Fe5Si3 on Si(001), with segregated In; ML-r²SCAN; areal energy density of the interface: 1.81 J/m²
Ca$_2$V$_3$Pd$_9$As$_3$P$_4$ (P$\bar{6}$, hexagonal); ML-r2SCAN+rVV10; bulk modulus B$_0$: 136 GPa
Sr3Ca2Si2N6 (C2/c), (001) surface, from the bulk band edges; ML-HSE06; ionization potential: 2.51 eV
non-crystalline aluminum magnesium titanium oxide (Mg/(Al+Mg+Ti) = 0.36, Ti/(Al+Mg+Ti) = 0.21); ML-r²SCAN (remark: a learned potential made the glass); formation energy per atom: -3.04 eV/atom
InN$_{0.5}$P$_{0.5}$–Al$_{0.375}$Ga$_{0.625}$As$_{0.75}$P$_{0.25}$ heterointerface, (001) orientation, at the in-plane lattice constant of In$_{0.0625}$Al$_{0.9375}$As; ML-HSE06+SOC (remark: this method failed a lab check); conduction-band edge of Al$_{0.375}$Ga$_{0.625}$As$_{0.75}$P$_{0.25}$ above that of InN$_{0.5}$P$_{0.5}$: 0.80 eV
Sb(0001) bonded to rhombohedral perovskite-type LaAlO$_3$(10$\bar{1}$0); ML-r2SCAN+rVV10 with HSE06 band edges; electron injection barrier: 2.23 eV
Sc3Nb4BiO16 (P2/c); ML-HSE06; high-frequency relative permittivity: 5.05
MgBe$_2$N$_2$(10$\bar{1}$1) grown on Cu(111); ML-r2SCAN+rVV10 (remark: this method failed a lab check); work of separation: 1.21 J/m²
GeSb$_2$Te$_4$ homobilayer; ML-r2SCAN+rVV10 (remark: this method failed a lab check); work of separation: 0.328 J/m²
Ta$_2$VOs (Fm$\bar{3}$m, cubic); ML-r²SCAN; bulk modulus B$_0$: 251 GPa
Y$_5$Sc$_4$Mg (P2/m, monoclinic); ML-r²SCAN; bulk modulus B$_0$: 44.6 GPa
Sr2MnUO6 (Fm-3m); ML-HSE06; high-frequency relative permittivity: 4.28
a-ZrO$_2$ with a crystalline MoAlC$_2$ metal gate; ML-r²SCAN (remark: a learned potential made the glass; this method failed a lab check); effective work function of the metal on the dielectric: 3.83 eV
N in Pd at 900 K; ML-r²SCAN; grain boundary segregation free energy: -0.31 eV
ClI2 (P-3m1), (0001) surface; ML-r2SCAN+rVV10; ionization potential: 6.47 eV
Li$_4$GaCr$_3$O$_8$ (P2/m, monoclinic); ML-r2SCAN+U; effective mass of a hole (m*$_h$): 6.9 m_0